Surrogate-model predictions

We ran estimated r2SCAN+rVV10 on Al(001)/ZnF₂(110) (rutile type) (remark: this method failed a lab check: a work of adhesion's change between two substrates) and found that its reversible work per unit area to separate the interface into two free surfaces is 0.6 J/m^2.
When TiO₂(100) [P4₂/mnm] on top of Tm₂O₂S(01-11) is calculated with estimated r2SCAN+rVV10, the work per unit area to separate the interface into two free surfaces is 0.9 J/m^2.
When Pm-3m ErMg(100) on Cmc21 Ca3Ti2O7(100) is calculated with estimated r2SCAN+rVV10 (remark: this method failed a lab check: work of separation), the work per unit area to separate the interface into two free surfaces is 2.1 J/m^2.
When WC(10-10) on top of ScPdSb(100) is calculated with estimated r2SCAN+rVV10 (remark: this method failed a lab check: work of separation), the work per unit area to separate the interface into two free surfaces is 2.5 J/m^2.